amorphous As85Y10Ti5 oxide; an ML model of a learned potential; density 3.71 g/cm³
non-crystalline Ge41Sb9Te50; an ML model of a learned potential; density 5.57 g/cm³
amorphous Si45Sr38La9Mg8 oxide; an ML model of a learned potential; density 3.75 g/cm³
amorphous As22Ga21Te43Se14; an ML model of a learned potential; density 5.08 g/cm³
amorphous Si70Mg30 oxynitride with 11% N; an ML model of a learned potential; density 2.52 g/cm³
amorphous Ga37Al27Ba25Ti11 oxide; an ML model of a learned potential; density 4.07 g/cm³
non-crystalline As24Se34S42; an ML model of a learned potential; density 3.32 g/cm³
non-crystalline Al11Ge46Sb8S35; an ML model of a learned potential; density 3.91 g/cm³
non-crystalline 65.5SiO2·17Y2O3·9.4SrO·8.2TiO2; an ML model of a learned potential; density 3.39 g/cm³
non-crystalline Ge8Sb18Te20Se54; an ML model of a learned potential; density 4.96 g/cm³
amorphous Si59Sr25Ti16 oxide; an ML model of a learned potential; density 3.07 g/cm³
non-crystalline Si11As32Sb20Te29S8; an ML model of a learned potential; density 4.91 g/cm³
non-crystalline 79.5TeO2·13.6Ta2O5·6.8GeO2; an ML model of a learned potential; density 5.10 g/cm³
non-crystalline 54.4La2O3·40SiO2·5.6Ta2O5; an ML model of a learned potential; density 5.62 g/cm³
amorphous Sr52Al48 oxynitride with 16% N; an ML model of a learned potential; density 3.81 g/cm³
non-crystalline As50Se46S4; an ML model of a learned potential; density 4.19 g/cm³
non-crystalline 75.9TiO2·14.9Y2O3·9.2SiO2; an ML model of a learned potential; density 4.48 g/cm³
non-crystalline Si41S59; an ML model of a learned potential; density 1.79 g/cm³
non-crystalline Ge0.81Sc0.19O1.582N0.216; an ML model of a learned potential; density 3.69 g/cm³
non-crystalline Ge47Si7Te13Se33; an ML model of a learned potential; density 4.63 g/cm³
amorphous Si69La31 oxynitride with 40% N; an ML model of a learned potential; density 4.10 g/cm³
amorphous Si54Ti23La23 oxide; an ML model of a learned potential; density 3.63 g/cm³
non-crystalline Ge25Si20Sb37Se18; an ML model of a learned potential; density 4.90 g/cm³
non-crystalline Si0.82La0.11Mg0.07O1.141N0.489; an ML model of a learned potential; density 3.10 g/cm³